double perovskite Bi$_2$MnNiO$_6$ (space group P2$_1$/c)
functional: ML-r2SCAN+U
estimated band-gap energy: 1.17 eV

orthorhombic Ge$_2$ON$_2$ (100) with a δ-Ni$_2$Si (101) overlayer
functional: ML-r2SCAN+rVV10 with HSE06 band edges
remark: this method failed a lab check
n-type SBH: 2.12 eV